Machine-learning estimates, not calculations

{"compound": "HfZrO4", "space_group": "Pc", "system": "Mg on Zr's site next to Ti on Zr's site, an ordered alloy", "method": "ML-estimated HSE06", "remark": "shallow levels aren't counted", "-3/-4 thermodynamic level (from VBM) [eV]": 5.45}
{"compound": "diamond cubic Si", "space_group": "Fd-3m", "system": "Mg atom occupying a Si site paired with Sb replacing a Si atom", "method": "ML-HSE06", "remark": "shallow levels aren't counted", "energy of the 0/-1 transition above the valence band top [eV]": 0.32}
{"compound": "zinc-blende GaSb", "system": "complex of K substituting for Ga and Ga substituting for Sb at nearest-neighbour separation", "method": "surrogate HSE06", "remark": "shallow levels aren't counted", "ε(-1/-2) referenced to the valence band edge [eV]": 0.41}
{"compound": "corundum (Al2O3)", "system": "Li_Al substitution beside calcium replacing an aluminum atom", "method": "ML-predicted HSE06", "remark": "shallow levels aren't counted", "ε(+2/+1) referenced to the valence band edge [eV]": 0.4}
{"compound": "diamond-cubic Ge", "space_group": "Fd-3m", "system": "vacant germanium site next to a C_i interstitial", "method": "estimated HSE06", "remark": "shallow levels aren't counted", "(-1/-2) level measured from the valence band maximum [eV]": 0.52}
{"compound": "periclase (MgO)", "system": "N interstitial immediately neighbouring Cl substituting for O", "method": "ML-HSE06", "remark": "shallow levels aren't counted", "location of ε(+1/0) above the valence band edge [eV]": 2.44}
{"compound": "bulk hexagonal BN", "system": "one Ge atom in place of a host B atom as a nearest neighbour of the B-on-N substitution", "method": "ML-predicted HSE06", "remark": "shallow levels aren't counted", "thermodynamic +1/0 level above the valence band [eV]": 2.04}
{"compound": "4H-SiC", "system": "H substituting for Si next to the Br_C substitutional defect", "method": "ML-estimated HSE06", "remark": "shallow levels aren't counted", "transition level above valence band (0/-1) [eV]": 2.24}
{"compound": "wurtzite AlN", "space_group": "P63mc", "system": "Ag at an Al site paired with As replacing a N atom", "method": "estimated HSE06", "remark": "shallow levels aren't counted", "E(-1/-2) − E_VBM [eV]": 3.13}
{"compound": "rhombohedral LaAlO3", "system": "Sb on La's site next to Ti on Al's site", "method": "ML-predicted HSE06", "remark": "shallow levels aren't counted", "+3/+1 level relative to the VBM [eV]": 2.96}
{"compound": "zinc-blende GaAs", "space_group": "F-43m", "system": "P on As's site next to Sr on Ga's site", "method": "ML-estimated HSE06", "remark": "shallow levels aren't counted", "+1/0 level relative to the VBM [eV]": 0.07}
{"compound": "α-quartz SiO2", "system": "Zn_Si-C_i complex", "method": "ML-estimated HSE06", "remark": "shallow levels aren't counted", "transition level above valence band (0/-1) [eV]": 3.37}
{"compound": "wurtzite ZnO", "system": "1NN complex of a single C atom replacing O with the Si-on-Zn substitution", "method": "ML-HSE06", "remark": "shallow levels aren't counted", "+1/0 thermodynamic level (from VBM) [eV]": 2.51}
{"compound": "2H-MoS2", "space_group": "P63/mmc", "system": "Ni on Mo's site next to interstitial Na", "method": "ML-estimated HSE06", "remark": "shallow levels aren't counted", "transition level for -1/-2 relative to the VBM [eV]": 1.05}
{"compound": "monoclinic ZrO2", "space_group": "P21/c", "system": "1NN complex of Be occupying one Zr site with one Ag atom in place of a host Zr atom", "method": "estimated HSE06", "remark": "shallow levels aren't counted", "+1/0 level relative to the VBM [eV]": 0.6}
{"compound": "HfO2", "space_group": "Pca21", "system": "Se_O substitution next to W substituting for Hf", "method": "surrogate HSE06", "remark": "shallow levels aren't counted", "energy of the +4/+2 transition above the valence band top [eV]": 1.26}
{"compound": "diamond", "system": "Ca on C's site next to P on C's site", "method": "surrogate HSE06", "remark": "shallow levels aren't counted", "transition level above valence band (0/-1) [eV]": 3.01}
{"compound": "β-Si3N4", "space_group": "P63/m", "system": "C on N's site next to C on N's site", "method": "ML-HSE06", "remark": "shallow levels aren't counted", "-1/-2 level, VBM-referenced [eV]": 3.02}
{"compound": "bixbyite In2O3", "system": "Mo on the In site paired with a Fe interstitial", "method": "surrogate HSE06", "remark": "shallow levels aren't counted", "thermodynamic +2/+1 level above the valence band [eV]": 2.24}
{"compound": "bulk 2H-WS2", "system": "single S vacancy with Ge at a site normally held by W as its nearest neighbour", "method": "surrogate HSE06", "remark": "shallow levels aren't counted", "0/-1 thermodynamic level (from VBM) [eV]": 0.21}
{"compound": "bixbyite Y2O3", "system": "Ca on the Y sublattice as a nearest neighbour of substitutional Sn on the Y site", "method": "ML-predicted HSE06", "remark": "shallow levels aren't counted", "ε(+1/0) above the valence band maximum [eV]": 0.56}
{"compound": "wurtzite GaN", "space_group": "P63mc", "system": "P-on-N substitution and Y occupying one Ga site on neighbouring sites", "method": "ML-HSE06", "remark": "shallow levels aren't counted", "thermodynamic +1/0 level above the valence band [eV]": 0.42}
{"compound": "zircon-type ZrSiO4", "system": "P on O's site next to Te on O's site", "method": "estimated HSE06", "remark": "shallow levels aren't counted", "transition level above valence band (+1/-1) [eV]": 3.32}
{"compound": "α-SnO", "space_group": "P4/nmm", "system": "single Ti atom replacing Sn directly beside the V_Sn defect", "method": "surrogate HSE06", "remark": "shallow levels aren't counted", "-1/-2 charge-state transition energy above the VBM [eV]": 0.16}